A machine-learned model estimated all of the following values to approximate the stated functional; they are not calculations or measurements. Some random noise has been added.

What does estimated r2SCAN give for the film-substrate work of separation (including relaxation, with the impurity remaining on the surface where it is more stable) of Li(110) on B-ended aluminium diboride-type TiB2(0001) with 1.3e15 S atoms per square centimetre where the two meet (remark: not checked against measurements)? 0.0 J/m2.
Applied to the nearest-neighbour configuration of one W atom in an interstitial position and As at a site normally held by Hf in polar orthorhombic HfO2, estimated HSE06 gives the pair stabilization energy (energy saved by combining two neutral defects into a neutral complex) as about 3.46 eV.
According to estimated r2SCAN, the interface segregation energy for one B atom in an interstitial position at the plane of contact between Tl (hcp) and Ge(111) (remark: an idealized interface) equals about -1.9 eV.
Estimated HSE06 puts the defect-pair binding energy for Mg occupying one W site with a single Nb adatom as its nearest neighbour in monolayer WS2 (remark: all defects neutral) at 2.9 eV.
The estimated r2SCAN+rVV10 value of the interfacial work of separation (both surfaces relaxed, impurity retained by the one that binds it more strongly) for the V(110)/rutile-type TiO2(100) junction incorporating 3.7e14 atoms/cm² of Cl (remark: this method failed a lab check: a work of adhesion's change between two substrates) is about 1.52 J/m².
For reference, the estimated HSE06 neutral-pair binding energy for a single Mn atom replacing Si immediately neighbouring interstitial Ag in Si is 1.8 eV.
Next is TiB (relaxed from COD 9008946) on Si(001) with substitutional Bi at the interface (remark: an idealized interface), where estimated r2SCAN puts the interfacial dopant segregation energy at -0.9 eV.
When Ta substituting for Ti immediately neighbouring Cl at a site normally held by O in rutile TiO2 is treated with estimated HSE06, the complex binding energy (sum of the two neutral formation energies minus that of the neutral pair) is 0.5 eV.
Checked the estimated HSE06 pair binding energy for GaAs with a single H atom replacing As sitting right next to one C atom in place of a host As atom (remark: all defects neutral) and got 0.7 eV.
With the estimated r2SCAN functional, the segregation energy (minimum dopant energy over interface sites minus its energy within the semiconductor) for the Ge_Si substitutional defect at the plane of contact between CoSi and Si(110) (remark: an idealized interface) works out to 0.05 eV.
The relaxed separation energy per unit area for an overlayer of TiAl(101) on AlF3(01-12) (rhombohedral trifluoride structure) with B at 2.8 atoms per nm² at the buried interface (remark: this method failed a lab check: a work of adhesion's change between two substrates), according to estimated r2SCAN+rVV10, is 0.7 J/m².
Going by estimated r2SCAN+rVV10, the work of adhesion (energy per area to part the interface into relaxed surfaces, leaving the impurity where the energy is lower) for Pb(001) on LiNbO3(11-20) (lithium niobate structure) with 11.0 atoms/nm² of O between them (remark: this method failed a lab check: a work of adhesion's change between two substrates) should be 0.4 J/m2.
Density functional theory with estimated r2SCAN puts the relaxed film-substrate work of separation for C40-type TaSi2(10-11) coated with Tl(0001), with 8.8 atoms/nm² of B at the boundary (remark: not checked against measurements) at 0.8 J/m2.
